Neural-network predictions for known or invented materials (not simulated directly).

Q: What does ML-r2SCAN+rVV10 give for amorphous B55Si30Fe15 oxide (remark: a learned potential made the glass)?
A: The volumetric mass density is 2.34 g cm⁻³.